Surrogate-model predictions

| Formula | Space group | System | Theory | Result |
|---|---|---|---|---|
| c-Si | - | interstitial silicon paired with interstitial silicon | ML-estimated hybrid DFT (HSE06) | complex binding energy (energy released on pairing) for Siᵢ[0] + Siᵢ[0] -> (Siᵢ-Siᵢ)[0] 3.64 eV |
| alpha-Al2O3 | R-3c | La on Al's site next to Sr on Al's site | ML-predicted hybrid DFT (HSE06) | complex binding energy (energy released on pairing) for La_Al[0] + Sr_Al[1-] -> (La_Al-Sr_Al)[1-] 0.27 eV |
| bixbyite In₂O₃ | - | strontium substitutional on indium paired with a lanthanum substitutional on indium | ML-hybrid DFT (HSE06) | complex binding energy (energy released on pairing) for neutral pair from neutral constituents 0.26 eV |
| monoclinic HfO₂ | P2₁/c | interstitial carbon paired with a silicon substitutional on hafnium | ML-hybrid DFT (HSE06) | complex binding energy (energy released on pairing) for Si_Hf[0] + Cᵢ[0] -> (Si_Hf-Cᵢ)[0] 2.19 eV |
| α-Ge | - | interstitial sodium paired with substitutional indium | estimated hybrid DFT (HSE06) | complex binding energy (energy released on pairing) for p-type limit, EF = Ev 0.42 eV |
| wurtzite AlN | - | interstitial beryllium paired with a rhenium substitutional on aluminum | ML-estimated hybrid DFT (HSE06) | complex binding energy (energy released on pairing) for Re_Al[0] + Beᵢ[0] -> (Re_Al-Beᵢ)[0] 1.23 eV |
| wurtzite ZnO | P63mc | interstitial Li next to interstitial Mn | ML-hybrid DFT (HSE06) | complex binding energy (energy released on pairing) for Liᵢ[1+] + Mnᵢ[1+] -> (Liᵢ-Mnᵢ)[2+] -0.25 eV |
| wurtzite BeO | P63mc | vacancy of Be next to interstitial C | ML-predicted hybrid DFT (HSE06) | complex binding energy (energy released on pairing) for EF = Ev + Eg/2 3.2 eV |
| tetragonal SrTiO₃ | I4/mcm | magnesium substitutional on titanium paired with a germanium substitutional on strontium | ML-hybrid DFT (HSE06) | complex binding energy (energy released on pairing) for neutral pair from neutral constituents 3.58 eV |
| monoclinic ZrO₂ | P2₁/c | interstitial sodium paired with interstitial chlorine | ML-estimated hybrid DFT (HSE06) | complex binding energy (energy released on pairing) for EF = Ev + Eg/2 0.25 eV |
| rutile TiO₂ | - | magnesium substitutional on titanium paired with an iron substitutional on titanium | ML-estimated hybrid DFT (HSE06) | complex binding energy (energy released on pairing) for Fe_Ti[1+] + Mg_Ti[1-] -> (Fe_Ti-Mg_Ti)[0] 0.43 eV |
| quartz-type GeO₂ | - | carbon substitutional on germanium paired with an arsenic substitutional on germanium | surrogate hybrid DFT (HSE06) | complex binding energy (energy released on pairing) for Fermi level at the host's own trapped hole's level -0.37 eV |
| zinc-blende InP | F4̄3m | interstitial fluorine paired with antisite phosphorus on the indium sublattice | surrogate hybrid DFT (HSE06) | complex binding energy (energy released on pairing) for n-type limit, EF = Ec 0.51 eV |
| HfZrO4 | Pc | Cd on Zr's site next to Ta on Hf's site, an ordered alloy | estimated hybrid DFT (HSE06) | complex binding energy (energy released on pairing) for neutral pair from neutral constituents 4.03 eV |
| wurtzite GaN | - | fluorine substitutional on nitrogen paired with an arsenic substitutional on nitrogen | ML-hybrid DFT (HSE06) | complex binding energy (energy released on pairing) for neutral pair from neutral constituents 0.84 eV |
| 2H-MoS₂ | P6₃/mmc | sodium substitutional on molybdenum paired with a barium substitutional on molybdenum | ML-estimated hybrid DFT (HSE06) | complex binding energy (energy released on pairing) for Ba_Mo[0] + Na_Mo[1-] -> (Ba_Mo-Na_Mo)[1-] 2.11 eV |
| zinc-blende CdTe | F4̄3m | nickel substitutional on cadmium paired with a sodium substitutional on cadmium | ML-hybrid DFT (HSE06) | complex binding energy (energy released on pairing) for Na_Cd[1-] + Ni_Cd[0] -> (Na_Cd-Ni_Cd)[1-] 0.09 eV |
| α-quartz SiO₂ | P3₂21 | yttrium substitutional on silicon paired with a carbon substitutional on oxygen | estimated hybrid DFT (HSE06) | complex binding energy (energy released on pairing) for C_O[0] + Y_Si[0] -> (C_O-Y_Si)[0] 2.79 eV |
| zinc-blende ZnSe | F4̄3m | interstitial beryllium paired with a magnesium substitutional on zinc | ML-predicted hybrid DFT (HSE06) | complex binding energy (energy released on pairing) for p-type limit, EF = Ev 0.12 eV |
| MgO | Fm-3m | S on O's site next to Sc on Mg's site | surrogate hybrid DFT (HSE06) | complex binding energy (energy released on pairing) for S_O[0] + Sc_Mg[1+] -> (S_O-Sc_Mg)[1+] 0.01 eV |
| 4H-SiC | P63mc | O on C's site next to Y on Si's site | ML-hybrid DFT (HSE06) | complex binding energy (energy released on pairing) for n-type limit, EF = Ec 1.96 eV |
| beta-Ga₂O₃ | C2/m | phosphorus substitutional on gallium paired with a nitrogen substitutional on oxygen | surrogate hybrid DFT (HSE06) | complex binding energy (energy released on pairing) for neutral pair from neutral constituents 2.31 eV |
| zinc-blende ZnTe | - | interstitial potassium paired with a phosphorus substitutional on zinc | surrogate hybrid DFT (HSE06) | complex binding energy (energy released on pairing) for P_Zn[1-] + Kᵢ[1+] -> (P_Zn-Kᵢ)[0] 0.7 eV |
| h-BN | P63/mmc | Mg on B's site next to interstitial Cr | ML-predicted hybrid DFT (HSE06) | complex binding energy (energy released on pairing) for Mg_B[1-] + Crᵢ[0] -> (Mg_B-Crᵢ)[1-] 1.3 eV |
| α-SnO | P4/nmm | interstitial iron paired with interstitial copper | estimated hybrid DFT (HSE06) | complex binding energy (energy released on pairing) for Cuᵢ[1+] + Feᵢ[1+] -> (Cuᵢ-Feᵢ)[2+] 0.01 eV |
| orthorhombic Si₂N₂O | Cmc2₁ | manganese substitutional on silicon paired with a fluorine substitutional on nitrogen | ML-predicted hybrid DFT (HSE06) | complex binding energy (energy released on pairing) for neutral pair from neutral constituents 3.09 eV |